Surrogate-model predictions

film of cubic Cs2TeBr6(111) on monoclinic BiO2(111) by estimated r²SCAN+rVV10 => W_sep 0.32 J/m^2
Pmmn Cu3Sn(001) on R-3m Pt2Te3(0001) by estimated r²SCAN+rVV10 => W_sep 0.66 J/m^2
film of cubic LaTe(100) on tetragonal Ba2Nb5O9(001) by estimated r²SCAN+rVV10 => W_sep 1.16 J/m^2
film of B2 TbZn(100) on tetragonal Nb5Se4(110) by estimated r²SCAN+rVV10 => W_sep 2.31 J/m^2
film of monoclinic TaSb2(20-1) on orthorhombic Cu3Sn(100) by estimated r²SCAN+rVV10 => W_sep 1.45 J/m^2
film of orthorhombic SrN6(001) on trigonal MgI2(0001) by estimated r²SCAN+rVV10 => W_sep 0.14 J/m^2
film of γ-Ni(100) on cubic Pd3Sn(100) by estimated r²SCAN+rVV10 => W_sep 3.88 J/m^2
film of trigonal Sc2C(0001) on cubic TiN(100) by estimated r²SCAN+rVV10 => W_sep 2.48 J/m^2
film of orthorhombic Hf3AlN(001) on CaF2-type NiSi2(111) by estimated r²SCAN+rVV10 => W_sep 2.88 J/m^2
film of rhombohedral KErS2(0001) on cubic Li2S(111) by estimated r²SCAN+rVV10 => W_sep 0.41 J/m^2
film of tetragonal Ni2B(101) on tetragonal CsAgO(100) by estimated r²SCAN+rVV10 (remark: this method failed a lab check: work of separation) => W_sep 0.94 J/m^2
F-43m InP(110) on F-43m ZnSe(110) by estimated r²SCAN+rVV10 => W_sep 1.39 J/m^2
film of orthorhombic Rb2PtS2(011) on orthorhombic BaZnOS(110) by estimated r²SCAN+rVV10 => W_sep 0.79 J/m^2
Fm-3m Au(100) on I4/mmm ZrH2(101) by estimated r²SCAN+rVV10 => W_sep 2.58 J/m^2
film of body-centered cubic Na(110) on CrSi2-type TaGe2(0001) by estimated r²SCAN+rVV10 => W_sep 1.17 J/m^2
film of fluorite-type PtIn2(111) on trigonal Se(10-10) by estimated r²SCAN+rVV10 (remark: this method failed a lab check: work of separation) => W_sep 0.8 J/m^2
Zn(0001)/Li2SiO3(100) (lithium metasilicate structure) interface by estimated r²SCAN+rVV10 (remark: this method failed a lab check: a work of adhesion's change between two substrates) => W_sep 0.48 J/m^2
film of B1 NaH(100) on trigonal Cs2PtC2(11-20) by estimated r²SCAN+rVV10 => W_sep 0.38 J/m^2
film of tetragonal CoPt(100) on orthorhombic CsCuO(110) by estimated r²SCAN+rVV10 (remark: this method failed a lab check: work of separation) => W_sep 0.62 J/m^2
film of rhombohedral perovskite LaCuO3(01-12) on rhombohedral NaN3(01-12) by estimated r²SCAN+rVV10 (remark: this method failed a lab check: work of separation) => W_sep 0.66 J/m^2
Fm-3m LaMg3(100) on I4/mmm MoSi2(110) by estimated r²SCAN+rVV10 => W_sep 2.33 J/m^2
Sn(100)/Ta2O5(111) (B-type pentoxide structure) interface by estimated r²SCAN+rVV10 (remark: this method failed a lab check: a work of adhesion's change between two substrates) => W_sep 0.46 J/m^2
Ca(111)/Na2O(111) (antifluorite structure) interface by estimated r²SCAN+rVV10 (remark: this method failed a lab check: a work of adhesion's change between two substrates) => W_sep 0.43 J/m^2
Imm2 Cu2GeTe3(101) on I4/mmm WSi2(101) by estimated r²SCAN+rVV10 => W_sep 1.55 J/m^2